crystal & symmetry & system & theory & remark & result \\
\hline
InGaAs$_2$(001)–WSi$_2$ interface & - & - & ML-r²SCAN & - & interfacial energy γ 2.0 J/m² \\
RhMg$_3$Si$_4$ & P-3m1 & - & ML-r²SCAN & - & ΔH$_f$ -0.3 eV/atom \\
Sr3Li3Nb3Si2O19 & C2/c & - & ML-r²SCAN & - & electron effective mass m* 6 m_0 \\
Sc$_4$MgRu$_2$Zn & R-3m & - & ML-r²SCAN & - & Drude plasma frequency 3.7 eV \\
LuSc$_5$CuO$_{10}$ & P-1 & O vacancy migration, ion charge: -2, path: the easiest & ML-r2SCAN on a learned potential's paths & - & activation barrier for hopping 0.8 eV \\
RbLiYCl5 & C2/c & - & ML-r2SCAN+rVV10 & - & direction-averaged phonon thermal conductivity of the isotopically pure crystal at 300 K from the Boltzmann transport equation with r2SCAN 0.7 W/mK \\
Sc3Pd2Pt & P4/mmm & (001) surface & ML-RPBE & - & RPBE-calculated sulfur adsorption energy ΔE_S* -2.9 eV \\
PbSnO3/Ba0.5Sr0.5Hf0.25Ti0.75O3 on PbSn0.5Ti0.5O3(001) & - & - & an ML model of a dielectric-dependent hybrid + SOC & this method failed a lab check & conduction-band edge of the second layer above that of the first layer -0.1 eV \\